About these data: all values are estimated by a machine-learned model of the named method and are neither calculated nor measured. Some random noise has been added.

Note on the Cu–Zn complex (Cu(Zn)–Zn(i)) in wurtzite ZnO (P63mc): binding energy (positive if they attract) (between neutral defects) with ML-HSE06 is 3.5 eV.
The ML-r²SCAN data give the best-site segregation energy for a single phosphorus atom replacing Si at an interface site in the Cu (fcc)/Si (001) stack (remark: an idealized interface) as -0.89 eV.
Evaluating the binding energy (positive if they attract) (between neutral defects) for interstitial Al next to interstitial Cu in rutile SnO2 (P42/mnm) with ML-HSE06 gives about 0.3 eV.
For a substitutional carbon atom at the interface of Ge (110) with an overlayer of Ti (remark: an idealized interface), the interfacial dopant segregation energy at the ML-r²SCAN level of theory is -1.5 eV.
ML-HSE06 binding energy (positive if they attract) (between neutral defects) for a complex of a Si dopant on an O site and a Mo dopant on a Hf site (Si_O–Mo_Hf) in ferroelectric orthorhombic HfO₂: about 1.7 eV.
What does ML-r²SCAN give for the minimum segregation energy (interface minus semiconductor interior, at the most favourable site) of an extra tungsten atom between lattice sites at an interface site in the RhIn/Si (001) stack (remark: an idealized interface)? -2.32 eV.
The predicted interfacial work of separation for the Sn (100)/Ni<sub>2</sub>B (101) interface after the addition of chlorine at a coverage of 0.75 ML (remark: this method has passed no lab check, and failed one on pairs that react), using ML-r2SCAN+rVV10, is about 0.83 J m-2.
Turning to Al (111)/AlN (10-10) with boron impurities at 3.2e14 cm⁻² between film and substrate (remark: not checked against measurements), the ML-r²SCAN work of separation (relaxed, with the impurity staying on whichever surface gives the lower energy) amounts to 2.0 J m-2.
ML-r²SCAN predicts the interfacial segregation energy (energy at the preferred interface site, taking the semiconductor interior as zero) for a single beryllium atom replacing Si at the interface of Si (110) with an overlayer of EuSi<sub>2</sub> (ThSi2 type) (remark: an idealized interface) to be about -2.36 eV.
Evaluating the impurity-modified work of separation for the Bi (0001)/V-ended V<sub>2</sub>AlC (0001) junction incorporating 2.6 hydrogen atoms per square nanometre (remark: not checked against measurements) with ML-r²SCAN gives 1.6 J m-2.
With the ML-HSE06 functional, the binding energy (positive if they attract) (between neutral defects) for the (Fe$_{\mathrm{i}}$ + Cr$_{\mathrm{Ge}}$) complex in zinc-blende SiGe (F-43m, ordered alloy) works out to 2.1 eV.
With the ML-r2SCAN+rVV10 functional, the work of separation after relaxation for LiYF<sub>4</sub> (101) coated with Nb (110), with 13.1 atoms/nm² of chlorine at the boundary (remark: this method failed a lab check: a work of adhesion's change between two substrates) works out to 0.4 J m-2.
In this work, the relaxed work of adhesion for Sn (100) deposited over 5.3e14 magnesium atoms per square centimetre on B-ended ZrB<sub>2</sub> (0001) (remark: not checked against measurements) at the ML-r²SCAN level is 1.11 J m-2.
Property: Eb for neutral pair from neutral constituents (positive means attraction); system: the nitrogen-zinc pair (N(i)–Zn(i)) in θ-Al2O3; ML-HSE06 value: 4.63 eV.
